Approximate values from a learned model for materials that may not exist:

| formula | method | remark | work of separation per unit area [J/m^2] |
|---|---|---|---|
| NiSi₂(110)/Sb₂Te₃(0001) | ML-r²SCAN+rVV10 | this method failed a lab check | 0.46 |
| Ga₂AsP(100) [zincblende (110)]/SrZrN₂(101̄4) | ML-r²SCAN+rVV10 | this method failed a lab check | 0.93 |
| BaMoO₃(100)/SnF₄(001) | ML-r²SCAN+rVV10 | this method failed a lab check | 1.82 |
| AgAlS₂(110)/LiI(110) | ML-r²SCAN+rVV10 | this method failed a lab check | 0.46 |
| GaPO₄(101̄0)/MgAl₂O₄(111) | ML-r²SCAN+rVV10 | this method failed a lab check | 2.05 |
| Ag(110)/Sb₂Te₂Se(0001) | ML-r²SCAN+rVV10 | this method failed a lab check | 0.83 |
| Cmce P(010) on F-43m GaAs(110), fit 2 | ML-r²SCAN+rVV10 | this method failed a lab check | 0.26 |
| Mg(101̄0)/GeS(100) | ML-r²SCAN+rVV10 | this method failed a lab check | 0.76 |
| LaS(100)/CaMg₂Bi₂(101̄1) | ML-r²SCAN+rVV10 | this method failed a lab check | 0.79 |
| Li₂ZrF₆(101̄1)/Si(110), lattice match 3 | ML-r²SCAN+rVV10 | this method failed a lab check | 0.50 |
| Ba₃As₁₄(011)/CuPN₂(110) | ML-r²SCAN+rVV10 | this method failed a lab check | 0.75 |
| MoP(0001)/WC(112̄0) | ML-r²SCAN+rVV10 | this method failed a lab check | 5.67 |
| ZrN(100)/Xe(110) | ML-r²SCAN+rVV10 | this method failed a lab check | 0.21 |
| YP(100)/MgSiN₂(010), lattice match 2 | ML-r²SCAN+rVV10 | this method failed a lab check | 1.08 |
| Pb₂O₃(100)/KNdTe₂(101̄4) | ML-r²SCAN+rVV10 | this method failed a lab check | 0.72 |
| cubic C(110)/MnO₂(110) | ML-r²SCAN+rVV10 | this method failed a lab check | 2.53 |
| Fm-3m Pt(110) on C2/c SnNb2O6(11-1) | ML-r²SCAN+rVV10 | this method failed a lab check | 1.51 |
| ScSe(100)/CeO₂(110) | ML-r²SCAN+rVV10 | this method failed a lab check | 2.25 |
| Y₂SiO₅(101̄)/Ni₃Se₂(101̄1) | ML-r²SCAN+rVV10 | this method failed a lab check | 0.72 |
| Fd-3m Si(111) on P-421m BaTe3(100) | ML-r²SCAN+rVV10 | this method failed a lab check | 1.48 |
| MgB₂(101̄0)/B₆O(101̄1) | ML-r²SCAN+rVV10 | this method failed a lab check | 4.21 |
| Ag₂O(100)/TmNiSb(100) | ML-r²SCAN+rVV10 | this method failed a lab check | 2.92 |
| R-3m B6P(01-12) on P63/mmc WSe2(0001) | ML-r²SCAN+rVV10 | this method failed a lab check | 0.49 |
| Ti₅Al₂C₃(0001)/Co₂Al₉(001) | ML-r²SCAN+rVV10 | this method failed a lab check | 3.87 |
| CdCl₂(0001)/YRh₂(111) | ML-r²SCAN+rVV10 | this method failed a lab check | 1.32 |
| PbSe(110)/CaZnF₄(001) | ML-r²SCAN+rVV10 | this method failed a lab check | 0.41 |
| Al(111)/PdCu₃(110), lattice match 4 | ML-r²SCAN+rVV10 | this method failed a lab check | 3.61 |
| BaZrO₃(100)/BeO(0001)A | ML-r²SCAN+rVV10 | this method failed a lab check | 2.18 |
| Rb₂PbCl₆(110)/CdZnTe₂(100) [zincblende (110)] | ML-r²SCAN+rVV10 | this method failed a lab check | 0.45 |
| LaBO₃(101)/InGaAs₂(001) [zincblende (100)] | ML-r²SCAN+rVV10 | this method failed a lab check | 0.83 |
| HfTe₃(001)/AgGaTe₂(110) | ML-r²SCAN+rVV10 | this method failed a lab check | 0.22 |
| Pm-3m YbHg(111) on F-43m InP(110) | ML-r²SCAN+rVV10 | this method failed a lab check | 1.64 |